Estimated by a model fitted to DFT

When R-3m GeSb2Te4(0001) on top of Fd-3m Si(110) is calculated with ML-predicted r²SCAN+rVV10, the work of separation (WoS) is 0.74 J/m^2. We ran ML-predicted r²SCAN+rVV10 on P63/mmc TiSe(10-10) on top of Pm-3n Mo3Si(100) and found that its work of separation (WoS) is 2.49 J/m^2. We ran ML-predicted r²SCAN+rVV10 on C2/m TaAs2(10-1) on top of P6/mmm HfB2(10-11) and found that its work of separation (WoS) is 1.83 J/m^2. We ran ML-predicted r²SCAN+rVV10 on Fm-3m Fe3Al(100) on top of P4/mmm CuAu(110) and found that its work of separation (WoS) is 3.25 J/m^2. When Ca(001) bonded to CoSi(110) is calculated with ML-predicted r²SCAN+rVV10 (remark: this method has passed no lab check, and failed one on pairs that react), the interfacial cleavage energy is 2.28 J/m^2. We ran ML-predicted r²SCAN+rVV10 on P63/mmc Ti2InN(0001) on top of Fm-3m Rh(100) and found that its work of separation (WoS) is 6.53 J/m^2. We ran ML-predicted r²SCAN+rVV10 on I4/mcm Zr2Si(101) on Im-3m K(100) and found that its work of separation (WoS) is 0.81 J/m^2. When P-421c Pd4Se(110) on top of P4/nmm PaAs2(001) is calculated with ML-predicted r²SCAN+rVV10, the work of separation (WoS) is 2.76 J/m^2. When P63/mmc CrSb(0001) on P-3m1 Zr5Te6(11-20) is calculated with ML-predicted r²SCAN+rVV10, the work of separation (WoS) is 1.78 J/m^2. We ran ML-predicted r²SCAN+rVV10 on Pm-3m NdCd(100) on top of Pnma NiSi(111) and found that its work of separation (WoS) is 3.4 J/m^2. When C2/c BiVO4(010) on top of Immm CsO(010) is calculated with ML-predicted r²SCAN+rVV10, the work of separation (WoS) is 0.68 J/m^2. We ran ML-predicted r²SCAN+rVV10 on Pnma CaH2(001) on top of I4/mmm Bi2O2Se(101) and found that its work of separation (WoS) is 0.59 J/m^2. When Im-3m W(110) on top of Pnma CoB(001) is calculated with ML-predicted r²SCAN+rVV10, the work of separation (WoS) is 5.66 J/m^2. When Pm-3m Fe4N(100) on top of Fm-3m YH2(111) is calculated with ML-predicted r²SCAN+rVV10, the work of separation (WoS) is 2.28 J/m^2. We ran ML-predicted r²SCAN+rVV10 on Pnma BaI2(001) on top of Cmcm Ca3VN3(001) and found that its work of separation (WoS) is 0.71 J/m^2. When Fm-3m Na2S(110) on top of Fm-3m Mg2Si(110) is calculated with ML-predicted r²SCAN+rVV10, the work of separation (WoS) is 1.34 J/m^2.